Within ML-r2SCAN+rVV10 with HSE06 band edges, I41md NbP(001) on Fm-3m SnF3(100) (remark: this method failed a lab check) is found to have an electron barrier of 1.11 eV.
Within ML-r2SCAN+rVV10 with HSE06 band edges, P-6m2 WC(10-10) on P-3m1 BaMg2As2(10-11) (remark: this method failed a lab check) is found to have an electron barrier of 0.83 eV.
an YGe₃(010) (Cmcm)/GeTe(100) (Fm-3m) stack was studied in ML-r2SCAN+rVV10 with HSE06 band edges (remark: this method failed a lab check), where its electron barrier equals 0.20 eV.
Within ML-r2SCAN+rVV10 with HSE06 band edges, a W(110) (Pm-3n)/Cu₃TaSe₄(110) (P-43m) stack (remark: this method failed a lab check) is found to have an electron barrier of 1.06 eV.
Within ML-r2SCAN+rVV10 with HSE06 band edges, a ZrSi₂(021) (Cmcm)/GaO₂H(100) (Pnma) stack (remark: this method failed a lab check) is found to have an electron barrier of 0.91 eV.
Within ML-r2SCAN+rVV10 with HSE06 band edges, Imm2 Cu2GeTe3(010) on Fm-3m NaCl(110), fit 3 (remark: this method failed a lab check) is found to have an electron barrier of 3.18 eV.
Within ML-r2SCAN+rVV10 with HSE06 band edges, a PaN(110) (Fm-3m)/Li₂Se(111) (Fm-3m) stack (remark: this method failed a lab check) is found to have an electron barrier of 0.67 eV.
a LaPt₂(100) (Fd-3m)/Ga₂O₃(100) (C2/m) stack was studied in ML-r2SCAN+rVV10 with HSE06 band edges (remark: this method failed a lab check), where its electron barrier equals 0.13 eV.
an YSi₂(001) (I4₁/amd)/Ta₃N₅(110) (Cmcm) stack was studied in ML-r2SCAN+rVV10 with HSE06 band edges (remark: this method failed a lab check), where its electron barrier equals 0.21 eV.
Within ML-r2SCAN+rVV10 with HSE06 band edges, a Hf(0001) (P6₃/mmc)/La₄O₄Se₃(010) (Amm2) stack (remark: this method failed a lab check) is found to have an electron barrier of 0.30 eV.
Within ML-r2SCAN+rVV10 with HSE06 band edges, a LiPb(10-11) (R-3m)/ZnS(110) (F-43m) stack (remark: this method failed a lab check) is found to have an electron barrier of 1.16 eV.
Within ML-r2SCAN+rVV10 with HSE06 band edges, Pbcn FeAl3Si2(001) on P63/mmc BN(0001) (remark: this method failed a lab check) is found to have an electron barrier of 2.56 eV.
an IrO₂(110) (P4₂/mnm)/Bi₂Te₃(0001) (R-3m) stack was studied in ML-r2SCAN+rVV10 with HSE06 band edges (remark: this method failed a lab check), where its electron barrier equals -0.34 eV.
Within ML-r2SCAN+rVV10 with HSE06 band edges, a Co₂MnSn(110) (Fm-3m)/MgGeO₃(010) (C2/c) stack (remark: this method failed a lab check) is found to have an electron barrier of 0.71 eV.
Within ML-r2SCAN+rVV10 with HSE06 band edges, Pm-3m HoTl(110) on Pnma Ca2Si(100) (remark: this method failed a lab check; 4f levels left out) is found to have an electron barrier of 0.24 eV.
Within ML-r2SCAN+rVV10 with HSE06 band edges, Pmmn CuTe(001) on Fm-3m BaSe(100) (remark: this method failed a lab check) is found to have an electron barrier of 2.24 eV.
Pm-3m ZrRu(100) on I41/a BaWO4(001) was studied in ML-r2SCAN+rVV10 with HSE06 band edges (remark: this method failed a lab check), where its electron barrier equals 1.16 eV.
Within ML-r2SCAN+rVV10 with HSE06 band edges, P4/mmm TiAlN2(001) [rock salt (100)] on Fm-3m CaO(100), fit 2 (remark: this method failed a lab check) is found to have an electron barrier of 0.74 eV.
a CuS₂(100) (Pa-3)/Tl₂PtCl₆(100) (Fm-3m) stack was studied in ML-r2SCAN+rVV10 with HSE06 band edges (remark: this method failed a lab check), where its electron barrier equals 1.01 eV.
a PtSi(100) (Pnma)/KF(100) (Fm-3m) stack was studied in ML-r2SCAN+rVV10 with HSE06 band edges (remark: this method failed a lab check), where its electron barrier equals 2.75 eV.
P63/mmc MnAs(10-11) on R-3 BaSnF6(11-20), fit 3 was studied in ML-r2SCAN+rVV10 with HSE06 band edges (remark: this method failed a lab check), where its electron barrier equals 0.68 eV.
Within ML-r2SCAN+rVV10 with HSE06 band edges, Fm-3m NbN(100) on Pnma MoO3(100) (remark: this method failed a lab check) is found to have an electron barrier of 0.24 eV.
Within ML-r2SCAN+rVV10 with HSE06 band edges, a CuAl₂(110) (I4/mcm)/KTbS₂(10-14) (R-3m) stack (remark: this method failed a lab check; 4f levels left out) is found to have an electron barrier of 0.72 eV.
P6/mmm VB2(10-11) on F-43m AlAs(110) was studied in ML-r2SCAN+rVV10 with HSE06 band edges (remark: this method failed a lab check), where its electron barrier equals 0.61 eV.
a Ni₃Si(100) (Pm-3m)/ZnSnSb₂(110) (I-42d) stack was studied in ML-r2SCAN+rVV10 with HSE06 band edges (remark: this method failed a lab check), where its electron barrier equals 0.18 eV.
a Sb(0001) (R-3m)/GaSb(110) (F-43m) stack, fit 3 was studied in ML-r2SCAN+rVV10 with HSE06 band edges (remark: this method failed a lab check), where its electron barrier equals 0.49 eV.
a ZrRu(110) (Pm-3m)/Ba₂OTe(001) (P4/nmm) stack was studied in ML-r2SCAN+rVV10 with HSE06 band edges (remark: this method failed a lab check), where its electron barrier equals 0.01 eV.
a Ta₂N(10-10) (P-31m)/ZnTe(110) (F-43m) stack was studied in ML-r2SCAN+rVV10 with HSE06 band edges (remark: this method failed a lab check), where its electron barrier equals 0.97 eV.
Within ML-r2SCAN+rVV10 with HSE06 band edges, an Ir(110) (Fm-3m)/SrBi₂Ta₂O₉(110) (Cmc2₁) stack (remark: this method failed a lab check) is found to have an electron barrier of 0.94 eV.
a TaAs₂(20-1) (C2/m)/SiC₂N₄(100) (Pn-3m) stack was studied in ML-r2SCAN+rVV10 with HSE06 band edges (remark: this method failed a lab check), where its electron barrier equals 3.35 eV.
a PdCoO₂(0001) (R-3m)/PbS(100) (Fm-3m) stack was studied in ML-r2SCAN+rVV10 with HSE06 band edges (remark: this method failed a lab check), where its electron barrier equals -0.08 eV.
a SrGa₄(112) (I4/mmm)/Sc₂S₃(001) (Fddd) stack was studied in ML-r2SCAN+rVV10 with HSE06 band edges (remark: this method failed a lab check), where its electron barrier equals 0.21 eV.